Rough figures, taken from calculations and perturbed at random

formula; space group; case; method; remark; result
GeO2; P3121; Si interstitial, q = 0, α-quartz; approximate HSE06; "r2SCAN's barrier changed by +0.45 eV from the smaller supercell to the larger, so it may not be converged in the cell's size; In r2SCAN a form with the displaced host atom further from the guest, or the host further rearranged, lies up to 0.1 eV below the lowest compact form; At the highest saddle the closed shell isn't the lowest electronic state"; activation energy for migration (in all three dimensions) 3.21 eV
SiC; F-43m; Cl interstitial in charge state +1, 3C; approximate HSE06; -; migration enthalpy (in all three dimensions) 1.44 eV